In0.9375Al0.0625As0.5P0.5/HgxCd1−xS (x = 0.6875) on Zn0.8125Mg0.1875Te(001) by ML-HSE06+SOC (remark: this method failed a lab check) -> valence band step from Hg0.6875Cd0.3125S to In0.9375Al0.0625As0.5P0.5 0.40 eV
Ir1 Ni5 Sc6 [Cmmm] by ML-r²SCAN -> G-modulus 50 GPa